# Values estimated by a neural network for real and hypothetical materials (not simulated directly)

Crystal, Method, Remark, Electron Schottky barrier [eV]
RhSn/AlAs(001) interface, ML-r2SCAN with HSE06 band edges, this method failed a lab check, 0.92